Properties predicted by machine learning for known or invented materials (not first-principles results)

With ML-r2SCAN, we obtain for Ti<sub>6</sub>Bi<sub>7</sub>LaO<sub>24</sub> [P1, No. 1] a formation energy from the elements of -2.47 eV/atom.
With ML-r2SCAN+U, we obtain for a neutral O vacancy defect (Vac<sub>O</sub>) in Ni<sub>2</sub>Li<sub>4</sub>Ge<sub>3</sub>O<sub>10</sub> [C2/c, No. 15] (O-rich) a defect formation energy of 4.01 eV.
Calculations on VGe<sub>6</sub> [I4/mmm, No. 139] with ML-r2SCAN yield a predicted band-gap energy of 0.00 eV.
Calculations on Ba2UO2(PO4)2 [Pmna] with ML-r2SCAN (remark: without LO-TO splitting) yield a highest-frequency Γ mode without LO–TO splitting of 1160 cm-1.
Calculations on interstitial N in Li2ThN2 [I4/mmm] with ML-HSE06 (remark: further charges may be stable) yield a donor level (+/0) above E<sub>v</sub> of 0.71 eV.
Calculations on a (100)-oriented surface of scandium oxide chloride [C2/m, No. 12] (from the bulk band edges) with ML-HSE06 yield an ionization potential (IP) of 8.92 eV.
Calculations on Ba2ThHfO6 [I4/m] with ML-HSE06 yield a predicted band-gap energy of 5.54 eV.
With ML-r2SCAN, we obtain for tin monocarbide [P6<sub>3</sub>mc, No. 186] (temperature: 300) an average lattice thermal conductivity κ<sub>L</sub> at room temperature without isotope scattering (Boltzmann transport equation, r2SCAN) of 175 W/m-K.
With ML-RPBE, we obtain for a (100)-oriented surface of NiMg<sub>6</sub> [P-1, No. 2] a DFT (RPBE) adsorption energy for H* of -0.19 eV.
With ML-r2SCAN on a learned potential's paths, we obtain for migration of the Sc interstitial in PdScSb [F-43m, No. 216] (path: the easiest) a migration barrier of 1.85 eV.
Calculations on a CuZn (110) coating on O-ended delafossite-structured PdCoO<sub>2</sub> (0001) with ML-r2SCAN+rVV10 (remark: this method failed a lab check) yield a work of separation W<sub>sep</sub> of 2.89 J m⁻².
Calculations on germanium carbide [Pbca, No. 61] with ML-r2SCAN, without spin-orbit coupling, over all directions yield an electron effective mass m* of 0.32 m_0.